# Values estimated by a neural network (not first-principles results)

- AuCoS4 (space group P2/m), at 300 K: ML-DFT-r2SCAN constant-volume heat capacity 1.99 MJ/(m³ K)
- LaNi3SnPd2Pt3 (space group Amm2, #38): ML-DFT-r2SCAN universal anisotropy factor AU 0.215